# Machine-learning estimates for known or invented materials (not calculations)

Q: What does ML-DFT (r2SCAN) give for Mn4MgZr5 (P4/mmm)?
A: The CIE 1976 lightness is 78.